Sc6Al3Ir2Pd6Rh in C2/m, monoclinic by ML-r²SCAN => Drude plasma frequency 3.47 eV
lutetium ruthenium carbide LuRu3C in Pm-3m, cubic by ML-r²SCAN => Drude plasma frequency 4.66 eV
intermetallic RuCuZnIr in Pmmm, orthorhombic by ML-r²SCAN => Drude plasma frequency 5.48 eV
palladium platinum boride PdPt6B3 in P1, triclinic by ML-r²SCAN => Drude plasma frequency 3.88 eV